Approximate values: calculated results with some random noise added.

The approximate r2SCAN+rVV10 with HSE06 band edges data give the conduction offset (film less substrate) for cubic strontium chloride (111)/cubic lead sulfide (111) as 2.2 eV.
In approximate r²SCAN, the migration barrier (in all three dimensions) associated with diffusion of Ni-site Ga via Ni vacancies in fluorite-type NiSi2 (remark: In r2SCAN the search met a form with two or more host atoms on other elements' sites, 3.3 eV under the path's top; The r2SCAN search in 96 sites also met a path whose top is at only about 3.0 eV) is about 3.4 eV.
Applied to a defect pair of a Ga monovacancy and interstitial H (V_Ga–H_i) in monoclinic Ga2O3 (remark: v_Ga–H_i can rearrange into a lower defect; v_Ga can rearrange into a lower defect), approximate HSE gives the binding energy (positive if they attract) (between neutral defects) as 3.5 eV.
This section concerns Ag on Si's site next to interstitial H in diamond cubic Si (Fd-3m), whose binding energy (positive if they attract) (Ag_Si(0) + H_i(-1) → Ag_Si–H_i(-1)) in approximate HSE is 1.10 eV.
Checked the approximate HSE06 + SOC electron barrier from the first layer into the second for the Al0.5625Ga0.4375As0.6875P0.3125/germanium heterojunction, pseudomorphic on Ge(110) (remark: this method failed a lab check: barrier for electrons) and got about -0.13 eV.
The binding energy (positive if they attract) (v_La(-1) + v_O(+2) → v_La–v_O(+1)) that approximate r²SCAN assigns to a vacancy of La next to a vacancy of O in hexagonal La2O3 (P-3m1) (remark: the host may rearrange around v_La–v_O(+1); the host may rearrange around v_La(-1)) is about 1.36 eV.
Density functional theory with approximate HSE puts the top of the highest hop in which the guest moves for Al migration by the vacancy mechanism in BAs (F-43m, zinc-blende, on B's site, paired with a vacancy of B, charge -3) (remark: The r2SCAN search in 216 sites also met a path whose top is at only about 3.4 eV) at about 1.22 eV.
The approximate HSE06 + SOC value of the electron barrier from the first layer into the second for the Al0.5Ga0.5N/Al0.9375Ga0.0625N heterojunction, pseudomorphic on AlN(0001) is 0.69 eV.
With approximate r2SCAN (VASP, relaxed, force limit: 0.01), the shift of the electron barrier for Ga substituting for Si in atomic layer 1 of the interface between amorphous Ti0.33Si0.67 and Si (site 3, coordinated by 2 Ti and 4 Si, sample 2) is about 0.0 eV.
Note on C for Ge in plane 1 (site 3, with 3 Ti, 1 Ge and 1 Si as neighbours) at a contact of amorphous Ti0.50(Si,Ge)0.50 on Si0.5Ge0.5, sample 13: shift of the electron barrier with approximate HSE06 + SOC is 0.22 eV.
